| Formula | Space group | Case | Functional | Remark | Result |
|---|---|---|---|---|---|
| orthorhombic YAgO2 | Pnma | - | ML-r2SCAN meta-GGA | - | estimated gap slope with log volume -1.82 eV |
| hexagonal Ba3Cu5F12 | P-62m | - | ML-r2SCAN meta-GGA | - | rms Fermi velocity 0.649 ×10⁵ m/s |
| Ba2Al6O11 | Pnnm | - | ML-r2SCAN shifted to the HSE06 gap | - | onset of direct absorption at 10 per μm 7.41 eV |
| ZnIn4P5 | I-4 | - | ML-r2SCAN meta-GGA | - | volume 24.7 Å³ per atom |
| monoclinic SnS2 | P21/c | tin-site aluminum (Al_Sn), in the growth limit that most favours this defect | ML-r2SCAN+rVV10 with HSE06 band edges | further charges may be stable | formation energy with Fermi level at valence band top (charge +1) 0.62 eV |
| monoclinic LaVO4 | C2/c | - | ML-r2SCAN meta-GGA | - | vibrational free energy (200 K) 55.7 meV/atom |
| CuAgMg4 | I4/mcm | - | ML-r2SCAN meta-GGA | - | colour CIELAB (L*) 92.5 |
| Ag2HgS2 | P21/c | - | ML-r2SCAN meta-GGA | - | mean phonon frequency 133 cm-1 |